# Properties predicted by machine learning for materials that may not exist (not first-principles results)

We ran ML-r2SCAN+rVV10 with HSE06 band edges on BP(110) [F-43m] deposited on Ga2O3(100) [C2/m] and found that its E_v(BP) - E_v(Ga2O3) is 3.0 eV. We ran ML-r2SCAN+rVV10 with HSE06 band edges on AlAs(110) [F-43m] deposited on CaIn2P2(0001) [P63/mmc] and found that its E_v(AlAs) - E_v(CaIn2P2) is -1.0 eV. We ran ML-r2SCAN+rVV10 with HSE06 band edges on ZnRh2O4(110) [Fd-3m] deposited on Al2O3(0001) [R-3c] and found that its E_v(ZnRh2O4) - E_v(Al2O3) is 1.3 eV. We ran ML-r2SCAN+rVV10 with HSE06 band edges on SnSe(010) [Cmcm] deposited on GeSb2Te4(0001) [R-3m] and found that its E_v(SnSe) - E_v(GeSb2Te4) is 0.2 eV. We ran ML-r2SCAN+rVV10 with HSE06 band edges on RbNdS2(0001) [R-3m] deposited on BaTiO3(110) [P4mm] (remark: 4f levels left out) and found that its E_v(RbNdS2) - E_v(BaTiO3) is 2.9 eV. We ran ML-r2SCAN+rVV10 with HSE06 band edges on MgSe2(100) [Pa-3] deposited on TaBO4(100) [I41/amd] and found that its E_v(MgSe2) - E_v(TaBO4) is 3.2 eV. When PbF2(111) [Fm-3m] deposited on Ba2CaWO6(110) [I4/m] is calculated with ML-r2SCAN+rVV10 with HSE06 band edges, the E_v(PbF2) - E_v(Ba2CaWO6) is -0.4 eV. When KCl(110) [Fm-3m] deposited on InP(100) [F-43m] is calculated with ML-r2SCAN+rVV10 with HSE06 band edges, the E_v(KCl) - E_v(InP) is -3.3 eV. When Th3N4(0001) [R-3m] deposited on SnO2(100) [P42/mnm] is calculated with ML-r2SCAN+rVV10 with HSE06 band edges, the E_v(Th3N4) - E_v(SnO2) is 2.8 eV. When Xe(111) [Fm-3m] deposited on Sr3V2O8(01-12) [R-3m], coincidence cell 2 is calculated with ML-r2SCAN+rVV10 with HSE06 band edges, the E_v(Xe) - E_v(Sr3V2O8) is -1.0 eV. We ran ML-r2SCAN+rVV10 with HSE06 band edges on KAlF4(001) [P4/mbm] deposited on Sb2Se3(100) [Pnma] and found that its E_v(KAlF4) - E_v(Sb2Se3) is -3.0 eV. When Imm2 SrSi6N8(100) on R-3c Al2O3(01-12) is calculated with ML-r2SCAN+rVV10 with HSE06 band edges, the E_v(SrSi6N8) - E_v(Al2O3) is 2.2 eV.